- rhombohedral Ru₃Ti₂P₂ (R3m), evaluated at temperature T = 300 K: ML-DFT (r2SCAN) isotopically pure lattice thermal conductivity 13.3 W/(m K)
- monoclinic Al₂Sr₃P₄ (C2/c), evaluated at temperature T = 300 K: ML-DFT (r2SCAN) isotopically pure lattice thermal conductivity 2.61 W/(m K)
- monoclinic MnSc₃Ba₂Cl₃F₉ (C2), evaluated at temperature T = 300 K: ML-r2SCAN+U isotopically pure lattice thermal conductivity 1.12 W/(m K)
- tetragonal SnGe₂Si (I4̄2d): ML-DFT (r2SCAN) mean lattice thermal conductivity with one isotope of each element at 300 K by the Boltzmann equation in r2SCAN 34 W/(m K)
- PtS2O5 (C2/c), at 300 K: ML-r2SCAN+rVV10 isotopically pure lattice thermal conductivity 3.3 W/(m K)
- YAg3PdO4 (Pban), at 300 K: ML-DFT (r2SCAN) isotopically pure lattice thermal conductivity 3.8 W/(m K)
- monoclinic TaFeCaO₅ (C2/c), evaluated at temperature T = 300 K: ML-DFT (r2SCAN) isotopically pure lattice thermal conductivity 2.29 W/(m K)
- monoclinic Tb₄N₂Te₃ (C2/m), evaluated at temperature T = 300 K: ML-DFT (r2SCAN) isotopically pure lattice thermal conductivity 2.88 W/(m K)
- Pm4Se3S3 (P-31m), at 300 K: ML-DFT (r2SCAN) isotopically pure lattice thermal conductivity 2.87 W/(m K)
- Li26AgBi9 (P-62m), at 300 K: ML-r2SCAN+rVV10 isotopically pure lattice thermal conductivity 1.50 W/(m K)
- Sc4Sn3O12 (P-1): ML-DFT (r2SCAN) mean lattice thermal conductivity with one isotope of each element at 300 K by the Boltzmann equation in r2SCAN 3.8 W/(m K)
- LaRu3CoSb12 (R-3), temperature: 300: ML-DFT (r2SCAN) mean lattice thermal conductivity with one isotope of each element at 300 K by the Boltzmann equation in r2SCAN 2.23 W/(m K)
- tetragonal Rb₅Sc₄Sb₃Mo₃O₂₅ (P4₁), evaluated at temperature T = 300 K: ML-DFT (r2SCAN) isotopically pure lattice thermal conductivity 1.13 W/(m K)
- monoclinic BiYLi₂S₄ (P2/m), temperature: 300: ML-DFT (r2SCAN) mean lattice thermal conductivity with one isotope of each element at 300 K by the Boltzmann equation in r2SCAN 1.44 W/(m K)
- AuLaO2 (R-3m), temperature: 300: ML-DFT (r2SCAN) mean lattice thermal conductivity with one isotope of each element at 300 K by the Boltzmann equation in r2SCAN 9.0 W/(m K)
- rhombohedral Zn₃Si₅Sn₂O₁₇ (R3c), evaluated at temperature T = 300 K: ML-DFT (r2SCAN) isotopically pure lattice thermal conductivity 3.7 W/(m K)
- orthorhombic HfNa₂O₃ (Cmc2₁), evaluated at temperature T = 300 K: ML-DFT (r2SCAN) isotopically pure lattice thermal conductivity 6.0 W/(m K)
- kesterite SnZnAg₂Te₄, temperature: 300: ML-r2SCAN+rVV10 mean lattice thermal conductivity with one isotope of each element at 300 K by the Boltzmann equation in r2SCAN 1.50 W/(m K)
- orthorhombic In₄BeAs₂P₄ (Cmcm), temperature: 300: ML-r2SCAN+rVV10 mean lattice thermal conductivity with one isotope of each element at 300 K by the Boltzmann equation in r2SCAN 6.1 W/(m K)
- rhombohedral C₂GeSi₃ (R3m), evaluated at temperature T = 300 K: ML-DFT (r2SCAN) isotopically pure lattice thermal conductivity 132 W/(m K)
- Cd2In2Se5 (C2), temperature: 300: ML-r2SCAN+rVV10 mean lattice thermal conductivity with one isotope of each element at 300 K by the Boltzmann equation in r2SCAN 2.59 W/(m K)
- Cs2Ge2Mo3O14 (P3121): ML-DFT (r2SCAN) mean lattice thermal conductivity with one isotope of each element at 300 K by the Boltzmann equation in r2SCAN 0.68 W/(m K)
- monoclinic SrBS₂ (C2/m), evaluated at temperature T = 300 K: ML-r2SCAN+rVV10 isotopically pure lattice thermal conductivity 2.11 W/(m K)
- Ga2FeSeS4 (P21/c): ML-DFT (r2SCAN) mean lattice thermal conductivity with one isotope of each element at 300 K by the Boltzmann equation in r2SCAN 5.2 W/(m K)
- triclinic Mo₄Cr₂Li₆O₂₁ (P1̄), evaluated at temperature T = 300 K: ML-DFT (r2SCAN) isotopically pure lattice thermal conductivity 1.06 W/(m K)
- cubic ZnF₂ (Fm3̄m), evaluated at temperature T = 300 K: ML-DFT (r2SCAN) isotopically pure lattice thermal conductivity 6.0 W/(m K)
- trigonal IrMoCaO₆ (P312), evaluated at temperature T = 300 K: ML-r2SCAN+U isotopically pure lattice thermal conductivity 4.0 W/(m K)
- monoclinic Sn₃BeP₂O₁₁ (Pm): ML-DFT (r2SCAN) mean lattice thermal conductivity with one isotope of each element at 300 K by the Boltzmann equation in r2SCAN 2.36 W/(m K)
- LiLuZnWO6 (P21), temperature: 300: ML-DFT (r2SCAN) mean lattice thermal conductivity with one isotope of each element at 300 K by the Boltzmann equation in r2SCAN 2.84 W/(m K)
- monoclinic MnCaBaS₃ (Cm): ML-r2SCAN+rVV10 mean lattice thermal conductivity with one isotope of each element at 300 K by the Boltzmann equation in r2SCAN 2.17 W/(m K)
- monoclinic AsSi₃ (Pm), evaluated at temperature T = 300 K: ML-r2SCAN+rVV10 isotopically pure lattice thermal conductivity 41 W/(m K)
- monoclinic Ga₃InZn₆Te₁₂ (C2), temperature: 300: ML-DFT (r2SCAN) mean lattice thermal conductivity with one isotope of each element at 300 K by the Boltzmann equation in r2SCAN 4.8 W/(m K)